Surrogate-model predictions

Q: What does ML-estimated HSE06 give for a complex of Ag replacing a Si atom and a P_Si substitution in diamond cubic Si in Fd-3m?
A: The binding energy (positive if they attract) (between neutral defects) is 1.51 eV.

Q: What does estimated r2SCAN give for Hf-site As with an adjacent Hf vacancy in the -3 charge state in monoclinic HfO2?
A: The rate-limiting migration barrier is 2.84 eV.

Task: estimate the ML-HSE06 result for one O atom in an interstitial position next to La occupying one Zr site in Hf0.5Zr0.5O2 in hafnia's polar orthorhombic form, with Hf and Zr in alternate (001) planes.
Answer: fixed-charge binding energy (q = +1) 0.95 eV

Task: estimate the estimated HSE06 result for a nitrogen dopant on an oxygen site paired with a vanadium interstitial in rock-salt MgO.
Answer: binding energy (positive if they attract) (N_O(-1) + vanadium_i(+1) → N_O–vanadium_i(0)) 1.15 eV

Task: estimate the estimated HSE06 result for a complex of a Se atom occupying a N site and Zn substituting for Al in w-AlN (remark: shallow levels aren't counted).
Answer: transition level above valence band (+2/0) 0.78 eV

Task: estimate the ML-predicted HSE06 result for Si on Mo's site next to interstitial Ni in 2H-MoS2 in P63/mmc.
Answer: complex binding energy for total charge -1 1.24 eV

Task: estimate the estimated HSE06 result for Si on B's site next to interstitial K in cubic BN.
Answer: binding energy at E_F = mid-gap -0.69 eV

Q: What does estimated HSE06 give for silicon substituting for nitrogen beside molybdenum replacing a gallium atom in wurtzite GaN in P63mc?
A: The defect-pair binding energy for Mo_Ga(+2) + Si_N(+1) → Mo_Ga–Si_N(+3) is 0.81 eV.

Q: What does estimated HSE06 give for Ag on Zr's site next to a vacancy of Zr in m-ZrO2 (remark: shallow levels aren't counted)?
A: The transition level above valence band (-6/-7) is 2.73 eV.

Task: estimate the ML-r2SCAN result for Mn(i) with charge +2 in zinc-blende CdTe.
Answer: activation energy for migration 0.56 eV

Task: estimate the ML-predicted r2SCAN result for Cu_i [+2] in zinc-blende ZnS.
Answer: long-range migration barrier 0.48 eV

Q: What does ML-predicted r2SCAN give for interstitial Cr diffusion in WS2 in P63/mmc (bulk 2H, charge +1)?
A: The diffusion barrier is 0.89 eV.

Q: What does ML-estimated r2SCAN give for C migration by the vacancy mechanism in Y3Al5O12 in Ia-3d (garnet, on O's site, paired with a vacancy of O, charge -2)?
A: The hopping barrier for long-range diffusion is 3.45 eV.

Q: What does estimated HSE06 give for interstitial Cr atoms, q = +2 in SiC (3C)?
A: The diffusion barrier is 3.23 eV.

Q: What does ML-estimated HSE06 give for a V_Sc vacancy paired with a sodium interstitial in cubic Sc2O3 (remark: shallow levels aren't counted)?
A: The thermodynamic charge transition level (+2/+1) from the valence band is 0.57 eV.

Task: estimate the ML-estimated HSE06 result for a nearest-neighbor pair of substitutional Y on the Si sublattice and Sn on the Si site in β-Si3N4.
Answer: complex binding energy for total charge 0 0.07 eV